Ba5Sr2 (R-3m, no. 166) was studied in ML-DFT (r2SCAN), where its intraband plasma frequency equals 1.42 eV.